Estimates for ideal, clean interfaces

We ran ML-estimated r2SCAN+rVV10 on Fm-3m Pb(100) on Pnnm CrB4(100) and found that its work of separation is 2.32 J/m².